Machine-learning estimates for real and hypothetical materials (not calculations).

When Ta3V2Ru (space group P4/mmm) is calculated with ML-DFT (r2SCAN), the reflectance (550 nm) is 55.1 %.
We ran ML-DFT (r2SCAN) on Pd9In2Sb (space group P4/mmm, tetragonal) and found that its reflectance (550 nm) is 65.6 %.
When Mg3Pd12Cu (space group P1, triclinic) is calculated with ML-DFT (r2SCAN), the reflectance (550 nm) is 60.5 %.
When Mg2Zr2In9Fe3Sn2 (space group P-1, triclinic) is calculated with ML-DFT (r2SCAN), the reflectance (550 nm) is 61.7 %.
We ran ML-DFT (r2SCAN) on Y3Mg12Ga9Ag4Ge8 (space group Cmm2, orthorhombic) and found that its reflectance (550 nm) is 58.9 %.
When Ta17Al2V3Au18 (space group P4/mmm) is calculated with ML-DFT (r2SCAN), the reflectance (550 nm) is 53.8 %.
We ran ML-DFT (r2SCAN) on TaCoNiZn (space group F-43m, cubic) and found that its reflectance (550 nm) is 52.7 %.
We ran ML-DFT (r2SCAN) on LiPd4O5 (space group Pmmm, orthorhombic) and found that its reflectance (550 nm) is 35.5 %.
When CaAgIn6 (space group P4/mmm, tetragonal) is calculated with ML-DFT (r2SCAN), the reflectance (550 nm) is 70.8 %.
We ran ML-DFT (r2SCAN) on Nb4PdC2Ga (space group P-62m, hexagonal) and found that its reflectance (550 nm) is 51.6 %.
When La2Rh6C (space group Fm-3m, cubic) is calculated with ML-DFT (r2SCAN), the reflectance (550 nm) is 47.9 %.
We ran ML-DFT (r2SCAN) on La2RhPdGa (space group P21/m, monoclinic) and found that its reflectance (550 nm) is 48.9 %.
When Ba4Zr4Sb3O15 (space group R3m, rhombohedral) is calculated with ML-DFT (r2SCAN), the reflectance (550 nm) is 15.1 %.
We ran ML-DFT (r2SCAN) on ZnGa3Ni16Pt20 (space group P2/m, monoclinic) and found that its reflectance (550 nm) is 63.2 %.
We ran ML-DFT (r2SCAN) on Sc4Co3Ru (space group I4/mmm, tetragonal) and found that its reflectance (550 nm) is 47.5 %.
When La12Zn2Ge4PdAu2 (space group Pbcm, orthorhombic) is calculated with ML-DFT (r2SCAN), the reflectance (550 nm) is 52.6 %.